Machine-learning estimates, not calculations

Compound	Symmetry	Case	Method	Migration barrier [eV]
SiC	F-43m	In migration by the interstitial mechanism, 3C, charge +3	ML-estimated HSE06	3.38
wurtzite BeO	P63mc, No. 186	interstitial bromine (Br_i) diffusion, charge state +1	ML-estimated HSE06	1.63
ZrO2	P21/c	Se migration by the vacancy mechanism, monoclinic, on O's site, paired with a vacancy of O, charge +2	estimated HSE06	2.54
NiSi	Pnma	Mo migration by the vacancy mechanism, orthorhombic, on Si's site, paired with a vacancy of Si	ML-predicted r²SCAN	1.82